Machine-learning estimates for known or invented materials (not simulated directly).

| Compound | Functional | Remark | Electron Schottky barrier [eV] |
|---|---|---|---|
| α-In<sub>2</sub>Se<sub>3</sub> monolayer (tetrahedral In down)/Ru(0001) | ML-r²SCAN+rVV10 with HSE06 band edges | this method failed a lab check | 0.15 |
| ZrNCl monolayer/VN(100) | ML-r²SCAN+rVV10 with HSE06 band edges | this method failed a lab check | 0.09 |
| monolayer BiOI on Cd(10-10) | ML-r²SCAN+rVV10 with HSE06 band edges | this method failed a lab check | -0.42 |
| InSe monolayer/Re(0001) | ML-r²SCAN+rVV10 with HSE06 band edges | this method failed a lab check | 0.68 |
| BiOI monolayer/In(001) | ML-r²SCAN+rVV10 with HSE06 band edges | this method failed a lab check | -0.42 |
| h-BN monolayer/TiC(100) | ML-r²SCAN+rVV10 with HSE06 band edges | this method failed a lab check | 3.08 |
| SnS<sub>2</sub> monolayer/Ag(110) | ML-r²SCAN+rVV10 with HSE06 band edges | this method failed a lab check | 0.14 |
| monolayer ZrSe2 on Cu(110) | ML-r²SCAN+rVV10 with HSE06 band edges | this method failed a lab check | 0.24 |
| monolayer GaSe on Td-WTe2 | ML-r²SCAN+rVV10 with HSE06 band edges | this method failed a lab check | 1.26 |
| monolayer BiOCl on Cu(100) | ML-r²SCAN+rVV10 with HSE06 band edges | this method failed a lab check | -0.37 |
| GeSe monolayer/ZrSiS | ML-r²SCAN+rVV10 with HSE06 band edges | this method failed a lab check | 1.45 |
| TiS<sub>3</sub> monolayer/TaC(100) | ML-r²SCAN+rVV10 with HSE06 band edges | this method failed a lab check | 0.10 |
| WSi<sub>2</sub>N<sub>4</sub> monolayer/Td-MoTe<sub>2</sub> | ML-r²SCAN+rVV10 with HSE06 band edges | this method failed a lab check | 1.68 |
| α-In<sub>2</sub>Se<sub>3</sub> monolayer (tetrahedral In down)/Ru(10-10) | ML-r²SCAN+rVV10 with HSE06 band edges | this method failed a lab check | 0.24 |
| GeSe monolayer/TiC(100) | ML-r²SCAN+rVV10 with HSE06 band edges | this method failed a lab check | 1.25 |
| monolayer SnS2 on Al(100) | ML-r²SCAN+rVV10 with HSE06 band edges | this method failed a lab check | 0.71 |